# Values estimated by a neural network for real and hypothetical materials

At the ML-r2SCAN+U level, NpZrF₆ (P-1, #2) (T/K = 300) shows an anharmonic phonon line width in % of frequency (heat-capacity-weighted average) of 5.60.
According to ML-r2SCAN+rVV10, HfK₂Cl₆ (P2₁3, #198) (T/K = 300) has an anharmonic phonon line width in % of frequency (heat-capacity-weighted average) of 7.90.
At the ML-r2SCAN level, PtLi₂P₂O₇ (Imma, #74) (T/K = 300) shows an anharmonic phonon line width in % of frequency (heat-capacity-weighted average) of 2.00.
According to ML-r2SCAN, Bi₃GdO₆ (C2, #5) (T/K = 300) has an anharmonic phonon line width in % of frequency (heat-capacity-weighted average) of 6.10.
According to ML-r2SCAN, TiSn3O8 (I-4) (at 300 K) has an anharmonic phonon line width in % of frequency (heat-capacity-weighted average) of 1.61.
According to ML-r2SCAN+U, Ac₄Sc₂Ba₂O₁₁ (Cmmm, #65) (T/K = 300) has an anharmonic phonon line width in % of frequency (heat-capacity-weighted average) of 4.82.
According to ML-r2SCAN+U+rVV10, CoAgCl₆ (P-1, #2) (T/K = 300) has an anharmonic phonon line width in % of frequency (heat-capacity-weighted average) of 4.68.
At the ML-r2SCAN+rVV10 level, Ba₃TeS₂ (P-3m1, #164) (T/K = 300) shows an anharmonic phonon line width in % of frequency (heat-capacity-weighted average) of 1.79.
According to ML-r2SCAN+rVV10, Zn₃CaTe₄ (P-43m, #215) (T/K = 300) has an anharmonic phonon line width in % of frequency (heat-capacity-weighted average) of 2.28.
At the ML-r2SCAN level, GaScMgO₄ (R3m, #160) (T/K = 300) shows an anharmonic phonon line width in % of frequency (heat-capacity-weighted average) of 1.32.
At the ML-r2SCAN+U level, SrNbSbO6 (P-31c) (at 300 K) shows an anharmonic phonon line width in % of frequency (heat-capacity-weighted average) of 1.94.
According to ML-r2SCAN+rVV10, GeSnAsP (P3m1, #156) (T/K = 300) has an anharmonic phonon line width in % of frequency (heat-capacity-weighted average) of 0.41.